Surrogate-model predictions (not simulated directly).

Within ML-r²SCAN, the (011) surface of Pd4Tl3 [Cmcm] is found to have a surface energy of 0.83 J/m2.
the I4/m barium calcium tungstate (112)/F-43m zinc telluride (100) interface was studied in ML-r2SCAN+rVV10 (remark: this method failed a lab check), where its work of separation equals 0.86 J/m².
Sr4IrO6 [#167] was studied in ML-PBEsol+U, where its static permittivity equals 16.8.
I-42d CuBSe2(101)/Fd-3m germanium(111) was studied in ML-r2SCAN+rVV10 with HSE06 band edges, where its valence offset (film less substrate) equals -0.76 eV.
Within ML-GW (G0W0 from r2SCAN), BaCaSi [#62] is found to have an estimated band gap of 0.77 eV.
The (11-24) face of ThRuZnH2 [#194] was studied in ML-r²SCAN, where its work function equals 3.63 eV.
The (11-20) face of Mn7Ge6Pd7 [#160] was studied in ML-r²SCAN, where its work function equals 4.43 eV.
glassy Ge11Si9As8Se72 was studied in ML-r2SCAN+D3 (remark: a learned potential made the glass), where its formation energy equals -0.17 eV/atom.
Within ML-r²SCAN, the (711) face of K4Pd(PO4)2 [#12] is found to have an ionization energy of 4.32 eV.
Within ML-r²SCAN, AlHfNbO6 [#14] is found to have an electronic permittivity by r2SCAN of 4.71.
Within ML-r2SCAN with HSE06 band edges, ScRh3 on diamond(110) (remark: this method failed a lab check) is found to have an electron barrier of 4.22 eV.
The (151) face of Nb6NiIrW3 [#65] was studied in ML-r²SCAN, where its work function equals 4.36 eV.